Neural-network predictions for possibly hypothetical materials (not calculations).

intermetallic MgPd4Ga (Imma, No. 74) was studied in ML-r²SCAN, where its Drude plasma energy ħΩ_p equals 5.12 eV.
Mg4Pd7Ga6 (Im-3m) was studied in ML-r²SCAN, where its Drude plasma energy ħΩ_p equals 4.73 eV.
intermetallic Lu2AlGa8 (P4/mmm, No. 123) was studied in ML-r²SCAN, where its Drude plasma energy ħΩ_p equals 6.10 eV.
intermetallic Fe4CoAl5 (P4/m, No. 83) was studied in ML-r²SCAN, where its Drude plasma energy ħΩ_p equals 2.42 eV.
Within ML-r²SCAN, Mn4Cu6Si2Sn3 (P63/mmc) is found to have a Drude plasma energy ħΩ_p of 3.56 eV.
Within ML-r²SCAN, intermetallic Ca8Au2Sn (Immm, No. 71) is found to have a Drude plasma energy ħΩ_p of 2.24 eV.
Within ML-r²SCAN, intermetallic SnAg2Rh4Al (R-3m, No. 166) is found to have a Drude plasma energy ħΩ_p of 4.95 eV.
Ta8Nb2Al (P-1) was studied in ML-r²SCAN, where its Drude plasma energy ħΩ_p equals 3.72 eV.
TaRhP (tantalum rhodium phosphide) (Pnma, No. 62) was studied in ML-r²SCAN, where its Drude plasma energy ħΩ_p equals 2.77 eV.
Within ML-r²SCAN, intermetallic Ca4EuAl14Au10 (P21/m, No. 11) is found to have a Drude plasma energy ħΩ_p of 3.43 eV.
YRh3C (yttrium rhodium carbide) (Pm-3m, No. 221) was studied in ML-r²SCAN, where its Drude plasma energy ħΩ_p equals 1.89 eV.
Hf3Sc2Ti3Mo2Pt5 (Pnma, No. 62) was studied in ML-r2SCAN, from the Fermi surface, where its mean intraband plasma frequency equals 2.09 eV.